Rough figures, taken from calculations and perturbed at random

1. rhombohedral LaAlO$_{3}$ [R$\bar{3}$c], interstitial Li diffusion, rhombohedral, charge state +1: approximate r²SCAN migration barrier (in all three dimensions) 0.55 eV
2. ZrO2 [P21/c], Sb migration by the interstitial mechanism, monoclinic, charge -1: approximate r²SCAN migration barrier (within the (1 0 0) plane) 1.63 eV
3. trigonal SiO$_{2}$ [P3$_{2}$21], S–vacancy pair moving on the O sublattice, α-quartz, charge state 0: approximate r²SCAN (remark: At the highest saddle the closed shell isn't the lowest electronic state) migration barrier (along [0 0 1]) 4.98 eV
4. Ir, Re–vacancy pair moving on the Ir sublattice: approximate r²SCAN migration barrier (in all three dimensions) 3.57 eV
5. cubic BN [F$\bar{4}$3m], F–vacancy pair moving on the N sublattice, zinc-blende, charge state +3: approximate r²SCAN (remark: The guest and the vacancy have formal charges of one sign, so they may repel, and be kept together only by the definition) migration barrier (in all three dimensions) 5.78 eV
6. Sc2O3 [Ia-3], Pt migration by the interstitial mechanism, bixbyite, charge +2: approximate r²SCAN migration barrier (in all three dimensions) 1.34 eV
7. ZnO [P63mc], Br migration by the interstitial mechanism, wurtzite, charge +1: approximate HSE06 (remark: In r2SCAN a form with the displaced host atom further from the guest, or the host further rearranged, lies up to 0.2 eV below the lowest compact form) migration barrier (within the (0 0 1) plane) 0.68 eV
8. SiC [F-43m], vanadium migration by the interstitial mechanism, 3C, charge 0, unpaired electrons: 5: approximate r²SCAN (remark: In r2SCAN, at the highest saddle, a mostly filled level lies 0.13 eV above the host's conduction edge, so with that method's gap the defect may not hold this charge there; If the spin changes on the way, to 3 unpaired electrons, the barrier in r2SCAN could be as low as 2.88 eV; If the spin changes on the way, to 3 unpaired electrons, the barrier in HSE06 could be as low as 2.90 eV; If the spin changes on the way, to 1 unpaired electrons, the barrier in r2SCAN in the smaller cell could be as low as 3.09 eV) migration barrier (in all three dimensions) 3.43 eV
9. HfZrO4 [Pc], Br migration by the interstitial mechanism, ordered ferroelectric, charge -1: approximate HSE06 (remark: In r2SCAN a form with the displaced host atom further from the guest, or the host further rearranged, lies up to 0.6 eV below the lowest compact form) migration barrier (along [1 0 0]) 1.31 eV
10. orthorhombic Si$_{2}$N$_{2}$O [Cmc2$_{1}$], C–vacancy pair moving on the N sublattice, orthorhombic, charge state 0: approximate r²SCAN migration barrier (along [0 0 1]) 5.27 eV
11. WSe2 [P63/mmc], He migration by the interstitial mechanism, bulk 2H, charge 0: approximate HSE06 migration barrier (within the (0 0 1) plane) 0.49 eV
12. tetragonal TiO$_{2}$ [I4$_{1}$/amd], Si–vacancy pair moving on the Ti sublattice, anatase, charge state -4: approximate HSE06 migration barrier (along [1 0 0]) 2.53 eV
13. hexagonal TaN [P$\bar{6}$m2], F–vacancy pair moving on the N sublattice, WC-type: approximate r²SCAN migration barrier (within the (0 0 1) plane) 3.79 eV
14. Cu [Fm-3m], Au migration by the vacancy mechanism, fcc, on Cu's site, paired with a vacancy of Cu: approximate r²SCAN migration barrier (in all three dimensions) 0.84 eV
15. hexagonal BeO [P6$_{3}$mc], interstitial Li diffusion, wurtzite, charge state +1: approximate r²SCAN migration barrier (within the (0 0 1) plane) 1.36 eV
16. MgO [Fm-3m], Ti migration by the interstitial mechanism, rock-salt, charge +2, unpaired electrons: 2: approximate r²SCAN (remark: In r2SCAN a form with the displaced host atom further from the guest, or the host further rearranged, lies up to 0.2 eV below the lowest compact form) migration barrier (in all three dimensions) 1 eV